compound  method  remark  n-SBH [eV]
fcc Pd(110)/orthorhombic Rb$_{2}$Se$_{3}$(010) Schottky contact  ML-r2SCAN+rVV10 with HSE06 band edges  this method failed a lab check  0.3
fcc Al(100)/orthorhombic BaAu$_{2}$P$_{4}$(001) Schottky contact  ML-r2SCAN+rVV10 with HSE06 band edges  this method failed a lab check  0.4
Pm-3m LaPb3(111) on P63mc CdSe(10-10)  ML-r2SCAN+rVV10 with HSE06 band edges  this method failed a lab check  -0.1
orthorhombic ScGe(001)/tetragonal CuBSe$_{2}$(101) Schottky contact  ML-r2SCAN+rVV10 with HSE06 band edges  this method failed a lab check  1.5
tetragonal ZrAl$_{3}$(101)/orthorhombic YAlO$_{3}$(110) Schottky contact, coincidence cell 3  ML-r2SCAN+rVV10 with HSE06 band edges  this method failed a lab check  2.7
L21 Co$_{2}$FeAl(111)/monoclinic LaTaO$_{4}$(100) Schottky contact, coincidence cell 2  ML-r2SCAN+rVV10 with HSE06 band edges  this method failed a lab check  0.7
cubic ErSb(100)/tetragonal InGaSb$_{2}$(001) [zincblende (100)] Schottky contact  ML-r2SCAN+rVV10 with HSE06 band edges  this method failed a lab check; 4f levels left out  0.3
C15 YRh$_{2}$(111)/hexagonal InN(10$\bar{1}$0) Schottky contact  ML-r2SCAN+rVV10 with HSE06 band edges  this method failed a lab check  -0.7
Fm-3m Al(111) on Ia-3 AgSbF6(110)  ML-r2SCAN+rVV10 with HSE06 band edges  this method failed a lab check  0.5
hexagonal Zr(0001)/cubic CsPbF$_{3}$(100) Schottky contact  ML-r2SCAN+rVV10 with HSE06 band edges  this method failed a lab check  1.4
P63/mmc Ru(10-10) on Fm-3m Li3Sb(110), fit 3  ML-r2SCAN+rVV10 with HSE06 band edges  this method failed a lab check  0.4
P63/mmc Cr2AlC(10-10) on C2/m Al2O3(100)  ML-r2SCAN+rVV10 with HSE06 band edges  this method failed a lab check  2.3